cubic ZnS(110)/orthorhombic Ta3N5(110) / ML-r²SCAN+rVV10 (remark: this method failed a lab check) / ideal work of separation 0.82 J/m²
Sm3ScNb4O16 [Fd-3m] / ML-DFT-r2SCAN / shear modulus μ 86 GPa
H7C22N7 [Cm] / ML-r²SCAN+rVV10 / bulk modulus B 66 GPa
1L HfS2/Nb(110) / ML-r²SCAN+rVV10 with HSE06 band edges (remark: this method failed a lab check) / n-type SBH 0.44 eV
Al0.3125Ga0.6875As0.75P0.25/MgS on ZnSe(001) / ML-HSE06+SOC (remark: this method failed a lab check) / conduction band offset of MgS with respect to Al0.3125Ga0.6875As0.75P0.25 0.12 eV
Er9Al10Ga5O36 [Cmmm] / ML-DFT-r2SCAN / shear modulus μ 116 GPa
fcc Cu(111)/enargite Cu3AsS4(010), coincidence cell 2 / ML-r²SCAN+rVV10 (remark: this method failed a lab check) / ideal work of separation 1.64 J/m²
GaSbO3 [Cc] / ML-DFT-r2SCAN / electron band mass 0.76 m_0
amorphous Cu89Al11 / ML-DFT-r2SCAN (remark: a learned potential made the glass) / energy of formation 0.00 eV per atom
Sc2W2C3 [C2/m], (110) surface / ML-DFT-r2SCAN / surface formation energy 2.36 J/m²
Y2SnGe2 [P4/mbm] / ML-DFT-r2SCAN / ΔEf -0.74 eV per atom
Ir3Mg/a-HfO2 / ML-DFT-r2SCAN (remark: a learned potential made the glass; this method failed a lab check) / effective gate work function φm,eff 4.00 eV
TiNi2Ga on Ge(001) / ML-DFT-r2SCAN / areal energy density of the interface 0.73 J/m²
bismuth tantalate [Pnna], Bi–Ta antisite pair, charge: 0 / ML-DFT-r2SCAN / formation energy of a close antisite pair 2.60 eV
oP10-chromium tetraboride / ML-DFT-r2SCAN / intraband plasma energy at the r2SCAN level 2.04 eV
β-AlGaO3/β-Al0.75Ga1.25O3 on β-In0.25Ga1.75O3(010) / an ML model of a dielectric-dependent hybrid+SOC (remark: this method failed a lab check) / conduction band offset of β-Al0.75Ga1.25O3 with respect to β-AlGaO3 -0.29 eV
Y8Sb3Te4 [C2/m] / ML-r²SCAN+rVV10 / bulk modulus B 62 GPa
a-B–Te–Se–S (33 at.% B, 26 at.% Te, 15 at.% Se and 26 at.% S) / ML-r²SCAN+rVV10 (remark: a learned potential made the glass) / mass density (ρ) 3.76 g/cm³
Mo8P5 on Si(001) / ML-r²SCAN with HSE06 band edges (remark: this method failed a lab check) / n-type SBH 0.54 eV
CoAl(110) deposited on YAlO3(010) / ML-r²SCAN+rVV10 with HSE06 band edges / n-type SBH 3.83 eV
Hf5In2 [C2/m], (40-1) surface / ML-DFT-r2SCAN / r2SCAN-calculated adsorption energy E_ads for H2O -1.08 eV
monolayer BiOBr on NiSi2(110) / ML-r²SCAN+rVV10 with HSE06 band edges (remark: this method failed a lab check) / n-type SBH -0.19 eV
Rb3LaSb2O6 [P-3m1] / ML-DFT-r2SCAN / ion-clamped dielectric constant (r²SCAN) 3.36
HMnP [Pnma], (001) surface / ML-DFT-r2SCAN / work function φ 4.56 eV
WIr/Ga2AsSb(110) contact / ML-DFT-r2SCAN / areal energy density of the interface 1.05 J/m²
Ca2AgN [P-1] / ML-DFT-PBEsol / room-temperature resistivity 36.0 μΩ-cm
Ba2BeHfSe5(100) slab [Cmc2_1], from the bulk band edges / ML-DFT-HSE06 / ionization potential 5.06 eV
monoclinic ZrTe3(001) on a cubic ZnAl2O4(100) substrate, coincidence cell 3 / ML-r²SCAN+rVV10 with HSE06 band edges (remark: this method failed a lab check) / n-type SBH 1.73 eV
a-Sb–Se–S (10 at.% Sb, 81 at.% Se and 9 at.% S) / ML-r²SCAN with HSE06's shift (remark: a learned potential made the glass; this method failed a lab check) / predicted band gap energy by the Tauc method 1.35 eV
P42/nmc ZrO2(100) on Fd-3m Ca2Nb2O7(110), fit 2 / ML-r²SCAN+rVV10 with HSE06 band edges / valence band offset of ZrO2 with respect to Ca2Nb2O7 -1.19 eV
amorphous titanium tantalum aluminum oxide (Ta/(Ti+Ta+Al) = 0.38, Al/(Ti+Ta+Al) = 0.06) / ML-r²SCAN with HSE06's shift (remark: a learned potential made the glass; this method failed a lab check) / predicted band gap energy by the Tauc method 4.20 eV
Tl2Cd3Te4 [P-3m1] / ML-r²SCAN+rVV10 / mh* 0.43 m_0